Estimates from a network trained on simulations for possibly hypothetical materials (not simulated directly).

ML-r²SCAN+U shifted to the HSE06 gap gives NpO6Sr2Y (space group P2_1/c) a direct optical absorption coefficient α at λ = 589 nm of 0 per μm.